Values estimated by a neural network for materials that may not exist

With ML-r²SCAN+rVV10 with HSE06 band edges, we obtain for F_S in SrAu2S2 (space group I41/amd, tetragonal) (in the growth that favours it most) (remark: further charges may be stable) an E_f(q = +1, E_F = E_VBM) of 1.49 eV.

With ML-r²SCAN with HSE06 band edges, we obtain for Cd_Ga in AgCd2GaS4 (space group I-42m, tetragonal) (in the growth that favours it most) (remark: further charges may be stable) an E_f(q = +1, E_F = E_VBM) of 1.56 eV.